formula, symmetry, theory, ρ_0λ product [×10⁻¹⁶ Ω m²]
Ba4Rh3Mg, I-4m2, ML-r²SCAN, 33.8
Ti6Sn2Sb, Cm, ML-r2SCAN+rVV10, 42.2
monoclinic LaMgCuAl, C2/m, ML-r²SCAN, 21.5
Ni5Pt6Ga, Cmmm, ML-r²SCAN, 9.4
OsPdGa2, P4/mmm, ML-r²SCAN, 14.8
tetragonal Mg₄BiGaN, I4mm, ML-r2SCAN+rVV10, 25.4
Mg2Al3Cu2Sn3, R-3m, ML-r²SCAN, 18.5
orthorhombic Fe₅Ag, Cmmm, ML-r²SCAN, 9.5
monoclinic Sc₂Mo₃Si₄, P2₁/c, ML-r²SCAN, 50.7
Ti3ZnGa4, Pm, ML-r²SCAN, 22.1
trigonal CoRhAsO₆, P-31c, ML-r2SCAN+U, 127
monoclinic Ta₃VWTe₁₀, C2/m, ML-r2SCAN+rVV10, 71
orthorhombic Sr₂GaTe₄Pd₂, Pmn2₁, ML-r²SCAN, 58.1
Ca3CBi, Cmmm, ML-r2SCAN+rVV10, 39.5
tetragonal BaTh₅Sc₄Ge₂Ir, I-42m, ML-r²SCAN, 28.2
tetragonal Pt₂Ir, I4₁/a, ML-r²SCAN, 5.56
tetragonal Fe₂Ti₅InB₂, P4/mbm, ML-r²SCAN, 24.9
orthorhombic TiAuGa, Pnma, ML-r²SCAN, 28.8
tetragonal Cr₂FeCo₉, P4/mmm, ML-r²SCAN, 10.4
monoclinic In₅SSe₅, C2/m, ML-r2SCAN+rVV10, 25.0
Zr4CSb2P, P-3m1, ML-r²SCAN, 19.6
Ca3Ir2Mg4, C2/m, ML-r²SCAN, 21.3
tetragonal LiMnZn₆Rh₈, P4/mmm, ML-r²SCAN, 11.4
monoclinic NbIr₃Zn₂, C2/m, ML-r²SCAN, 21.1